Rough figures, taken from calculations and perturbed at random

{"formula": "monoclinic HfO2", "sg": "P21/c", "case": "N on O's site next to N on O's site", "xc": "approximate HSE06", "binding energy (positive if they attract) (N_O(+2) + N_O(+2) → N_O–N_O(+4)) [eV]": 3.26}